Machine-learning estimates for possibly hypothetical materials

compound, symmetry, theory, G [GPa]
rhombohedral Y8HfTe4Ho3, R-3m, ML-r²SCAN+rVV10, 32.3
Hf4Sc6Al3Sb3, P-62m, ML-r²SCAN, 57